ML estimates for real and hypothetical materials (not calculations):

With ML-r2SCAN meta-GGA, we obtain for NaLi2TcH6 (space group P-3m1) a mean electron mass of 1.2 electron masses. Calculations on monoclinic Au4Cr2Mn2Ti6C5 (space group No. 10) with ML-DFT (PBEsol) yield a bulk modulus of 201 GPa. Calculations on orthorhombic OH2Cl2 (space group No. 66) with ML-r²SCAN+U+rVV10 yield a hole mass of 2.1 m_e. With ML-r2SCAN meta-GGA, we obtain for chalcopyrite Ga2SbAs an electronic permittivity of 13. With ML-r²SCAN+rVV10, we obtain for glassy Ta0.52Al0.48O1.62N0.26 (remark: a learned potential made the glass) a density of 6.4 g/cm³. With ML-HSE06 hybrid DFT, we obtain for hexagonal Gd3Se4S12F (space group No. 186) an electronic permittivity of 5.1. Calculations on orthorhombic InSmO3 with ML-r²SCANh (remark: without LO-TO splitting) yield a top optical phonon of 638 cm⁻¹. Calculations on lanthanum incorporated on the barium sublattice in tetragonal ZrBaN2 (space group No. 129) with ML-r²SCAN with HSE06 band edges (remark: further charges may be stable) yield a transition level above valence band (+1/0) of 2.1 eV. Calculations on P-4m2 Si3Ge(112) [diamond structure (110)] contacted by Fm-3m Ag(100) with ML-r²SCAN+rVV10 with HSE06 band edges (remark: this method failed a lab check) yield an electron barrier of 0.6 eV. With ML-r2SCAN meta-GGA, we obtain for amorphous Ga53La47 oxynitride with 31% N (remark: a learned potential made the glass) a formation energy of -2.3 eV/atom. With ML-r²SCAN+rVV10 with HSE06 band edges, we obtain for the tin vacancy in orthorhombic tin monosulfide (space group No. 62) (remark: further charges may be stable) a transition level above valence band (0/-1) of 0.0 eV. With ML-r²SCAN+rVV10 with HSE06 band edges, we obtain for Pt3Sn(111)/arsenene monolayer (remark: this method failed a lab check) an electron barrier of 0.7 eV. With ML-r2SCAN meta-GGA, we obtain for glassy Te51Ba29S20 (remark: a learned potential made the glass) a static dielectric constant of 22. Calculations on triclinic CdAg2GeTeS3 (space group No. 2) (temp. 300 K) with ML-r2SCAN meta-GGA yield an isotopically pure lattice thermal conductivity of 0.5 W/(m K). Calculations on the interface between NbCu and Al2O3 with ML-r2SCAN meta-GGA (remark: a learned potential made the glass) yield a unrelaxed work of separation of 1.5 J/m². Calculations on the interface between CoCr and ZrO2 with ML-r2SCAN meta-GGA (remark: a learned potential made the glass; this method failed a lab check) yield an effective work function of 4.2 eV. With ML-r2SCAN meta-GGA, we obtain for ReCo2Al5 (space group Fm-3m) an energy of formation of -0.3 eV per atom. Calculations on hexagonal Sc4YN5 (space group No. 194) with ML-r2SCAN meta-GGA yield an energy of formation of -2.1 eV per atom. With ML-HSE06 + spin-orbit coupling, we obtain for the Al0.3125Ga0.6875As0.5625P0.4375/Ga0.6875In0.3125As heterojunction, strained to InP (001) (remark: this method failed a lab check) a hole barrier from the first layer into the second of -0.1 eV. Calculations on monoclinic CuGa5Zr5MgLa4 (space group No. 5) with ML-r2SCAN meta-GGA yield a plasma frequency of 1.8 eV. Calculations on Fm-3m NbC(100) on P63mc AlN(10-10), fit 2 with ML-r²SCAN+rVV10 (remark: this method failed a lab check) yield a work of separation of 1.5 J/m². With ML-r2SCAN meta-GGA, we obtain for Ta8Fe4MoW3 (space group P312) a bulk modulus of 224 GPa. Calculations on Zr in Al at 900 K with ML-r2SCAN meta-GGA yield a free energy of segregation to grain boundaries of -0.4 eV. With ML-r2SCAN meta-GGA, we obtain for the (10-1) monoclinic TiK2Si6O15 surface (space group No. 4) a surface energy of 1.1 J/m². With ML-r²SCAN+rVV10, we obtain for tetragonal Ag5Sc2Cs3Te4Se3 (space group No. 81) a shear modulus of 12 GPa. With ML-HSE06 hybrid DFT, we obtain for monoclinic BaPdO5Y (space group No. 15) a predicted band gap of 0.1 eV. Calculations on the (01-12) trigonal In2Ga4S9 surface (space group No. 165) (from the bulk band edges) with ML-r²SCAN+rVV10 yield an ionization potential of 6.5 eV. Calculations on Ba15PbCu8W8O48 (space group Pm) (at 300 K) with ML-r²SCAN+U yield an isotopically pure lattice thermal conductivity of 1.4 W/(m K). With ML-r²SCAN+rVV10, we obtain for the (0001) rhombohedral HfTe2O6 surface (space group No. 148) a surface energy of 0.1 J/m². With ML-r²SCAN+rVV10 with HSE06 band edges, we obtain for a P6_3/mmc ScAl3C3(10-10)/P-3m1 SrMg2N2(0001) heterostructure a valence offset (film less substrate) of 1.2 eV. With ML-r2SCAN meta-GGA, we obtain for the (010) orthorhombic TiMgN2 surface (space group No. 62) a surface energy of 1.3 J/m². Calculations on the (11-20) rhombohedral InGa3Ba4 surface (space group No. 166) with an ML model of the study of adsorption in HSE06 (starting from r²SCAN's structures) yield an adsorption energy of S by HSE06 of -2.3 eV.